Calculated results with some random noise added

formula  space group  case  theory  remark  result
fluorite calcium fluoride  -  F_i–Vac_Ca complex  approximate HSE  the host may rearrange around v_Ca–F_i(+2); the host may rearrange around v_Ca–F_i(+1)  (2+/+) defect level above the top of the valence band 0.63 eV
diamond cubic Si  Fd-3m  In on Si's site next to S on Si's site  approximate HSE  -  binding energy of the complex (positive = bound) for Fermi level at the conduction band minimum 1.21 eV
beta-silicon nitride  P6_3/m, #176  O_i–B_Si complex  approximate HSE  B_Si–O_i(0) can rearrange into a lower defect; B_Si–O_i can rearrange into a lower defect  binding energy of the complex (positive = bound) for neutral defects 1.03 eV
cubic Y2O3  Ia-3  N on O's site next to Si on Y's site  approximate HSE  -  (2+/+) defect level above the top of the valence band 2.12 eV
diamond-cubic carbon  -  interstitial Zr diffusion, q = 0  approximate HSE  r2SCAN's barrier changed by +0.37 eV from the smaller supercell to the larger, so it may not be converged in the cell's size  3D migration barrier 3.27 eV
fcc nickel  -  diffusion of the Sn_Ni-Vac_Ni complex  approximate r²SCAN  -  3D migration barrier 1.82 eV
4H-silicon carbide  P6_3mc, #186  C_i–Ge_Si complex  approximate HSE  -  binding energy of the complex (positive = bound) for Fermi level at the valence band maximum -0.14 eV
ferroelectric orthorhombic hafnium oxide  -  Ti_Hf–Si_Hf complex  approximate HSE  -  binding energy of the complex (positive = bound) for Si_Hf⁻ + Ti_Hf⁻ → (Si_Hf-Ti_Hf)²⁻ -0.1 eV
diamond-cubic germanium  -  interstitial Na diffusion, q = +1  approximate HSE  -  3D migration barrier 1.51 eV
monoclinic zirconia  P2_1/c, #14  F_i–Ge_Zr complex  approximate HSE  Ge_Zr–F_i can rearrange into a lower defect; the host may rearrange around F_i(0); F_i can rearrange into a lower defect  binding energy of the complex (positive = bound) for Ge_Zr⁰ + F_i⁰ → (Ge_Zr-F_i)⁰ 0.35 eV
α-gallium nitride  -  Li_i–Ca_Ga complex  approximate HSE  -  (+/0) defect level above the top of the valence band 0.17 eV
Cu  Fm-3m  Nb migration by the vacancy mechanism, fcc, on Cu's site, paired with a vacancy of Cu  approximate r²SCAN  -  3D migration barrier 0.47 eV
B4 zinc oxide  -  Mg_Zn–F_O complex  approximate HSE  -  binding energy of the complex (positive = bound) for F_O⁺ + Mg_Zn⁰ → (F_O-Mg_Zn)⁺ -0.04 eV
2H-tungsten disulfide  P6_3/mmc, #194  H_i–Vac_S complex  approximate HSE  -  (+/0) defect level above the top of the valence band 0.3 eV
cubic indium phosphide  F-43m, #216  Cd_In–Be_In complex  approximate HSE  -  binding energy of the complex (positive = bound) for Be_In⁻ + Cd_In⁻ → (Be_In-Cd_In)²⁻ -0.07 eV
HfZrO4  Pc  C on O's site, an ordered alloy  approximate HSE  the host may rearrange around C_O(+4)  (4+/3+) defect level below the bottom of the conduction band 2.71 eV
α-alumina  R-3c, #167  Vac_Al–Y_Al complex  approximate HSE  Y_Al–v_Al(+1) can rearrange into a lower defect; the host may rearrange around Y_Al–v_Al(+1); Y_Al–v_Al can rearrange into a lower defect  (+/0) defect level above the top of the valence band 0.88 eV
zinc-blende SiGe  F-43m  Si vacancy, an ordered alloy  approximate HSE  -  (+/0) defect level above the top of the valence band 0.14 eV
β-Ga2O3  C2/m  Ca on Ga's site next to interstitial Ga  approximate HSE  -  binding energy of the complex (positive = bound) for Fermi level at the conduction band minimum 0.88 eV
GeO2  P42/mnm  S migration by the vacancy mechanism, rutile, on O's site, paired with a vacancy of O, charge 0  approximate r²SCAN  -  3D migration barrier 3.73 eV
ZB gallium arsenide  -  Vac_Ga–Te_As complex  approximate HSE  v_Ga can rearrange into a lower defect  binding energy of the complex (positive = bound) for Fermi level at the valence band maximum 0.63 eV
tetragonal tin monoxide  -  interstitial As diffusion, q = -1  approximate r²SCAN  -  energy barrier for migration within the (0 0 1) plane 0.8 eV
2H-molybdenum disulfide  -  H_i–Cl_S complex  approximate HSE  -  (0/-) defect level above the top of the valence band 0.51 eV
α-quartz SiO2  P3221  interstitial F next to interstitial F  approximate HSE  the host may rearrange around F_i–F_i(0); F_i can rearrange into a lower defect  binding energy of the complex (positive = bound) for F_i⁰ + F_i⁰ → (F_i-F_i)⁰ 2.1 eV
rutile tin dioxide  -  Sb_Sn–In_Sn complex  approximate HSE  -  binding energy of the complex (positive = bound) for Fermi level at the valence band maximum 0.3 eV
zircon (ZrSiO4)  -  H_i–H_i complex  approximate HSE  -  binding energy of the complex (positive = bound) for H_i⁻ + H_i⁺ → (H_i-H_i)⁰ 1.27 eV
sphalerite-type cadmium telluride  -  Vac_Cd–Vac_Cd complex  approximate HSE  v_Cd–v_Cd can rearrange into a lower defect  binding energy of the complex (positive = bound) for Vac_Cd²⁻ + Vac_Cd⁰ → (Vac_Cd-Vac_Cd)²⁻ 0.05 eV
AlN  P63mc  Fe migration by the interstitial mechanism, wurtzite, charge +2  approximate HSE  At the highest saddle the closed shell isn't the lowest electronic state; If the spin changes on the way, to 4 unpaired electrons, the barrier in r2SCAN could be as low as 1.30 eV; In HSE06 the form with 4 unpaired electrons is 0.10 eV lower, and its own barrier is 1.11 eV; If the spin changes on the way, to 2 unpaired electrons, the barrier in r2SCAN in the smaller cell could be as low as 1.97 eV  energy barrier for migration within the (0 0 1) plane 3.29 eV
cubic Sc2O3  Ia-3  Mg on Sc's site next to interstitial H  approximate HSE  -  binding energy of the complex (positive = bound) for Mg_Sc⁰ + H_i⁺ → (Mg_Sc-H_i)⁺ 0.41 eV
rhombohedral lanthanum aluminate  -  Vac_La–F_O complex  approximate HSE  -  binding energy of the complex (positive = bound) for F_O⁺ + Vac_La⁰ → (F_O-Vac_La)⁺ 0.56 eV
hexagonal La2O3  P-3m1  Si on La's site next to a vacancy of La  approximate HSE  the host may rearrange around Si_La–v_La(0); Si_La–v_La can rearrange into a lower defect; the host may rearrange around v_La(0)  binding energy of the complex (positive = bound) for neutral defects 3.85 eV
wurtzite beryllium oxide  -  interstitial Co diffusion, q = +1, unpaired electrons: 2  approximate r²SCAN  -  energy barrier for migration within the (0 0 1) plane 1.06 eV